Neural-network predictions for materials that may not exist (not first-principles results):

a-Sn<sub>0.8</sub>B<sub>0.2</sub>O<sub>1.38</sub>N<sub>0.35</sub> on top of MoSe<sub>2</sub> monolayer by ML-r2SCAN with hybrid band edges (remark: a learned potential made the glass; this method failed a lab check) => electron injection barrier -0.34 eV
a-Si<sub>0.6</sub>In<sub>0.4</sub>O<sub>1.8</sub> on top of 3C-SiC by ML-r2SCAN with hybrid band edges (remark: a learned potential made the glass; this method failed a lab check) => electron injection barrier 0.78 eV